Formula & Symmetry & Method & Imaginary permittivity ε″ at 633 nm \\
\hline
InNbNi2 & Fm-3m, no. 225 & ML-r2SCAN meta-GGA & 19.2 \\